Estimates, from a fitted model

# ML-estimated fundamental gap [eV]; ML-estimated formation enthalpy [eV/atom]; ML-estimated bulk modulus K [GPa]; ML-estimated Debye θ [K]
Cs0.99Rb0.01 = 3.61 -0.09 1.99 40
Cu$_{2}$Si$_{0.92}$Sn$_{0.08}$S$_{3}$ = 2.19 -0.55 88 350
Sb2SeI2O11 = 3.58 -0.97 41.0 260
Si0.69Sn0.31 (Fd-3m) = 0.78 0.05 76 400
Li2Ir0.9Pt0.1O3 = 0.38 -1.58 104 400
Ho0.9Tm0.1ScO3 = 5.83 -3.93 180 520
LaRb$_{2}$Br$_{5}$ = 5.19 -2.20 16.3 150
WNiO$_{3}$ = 1.63 -1.71 201 430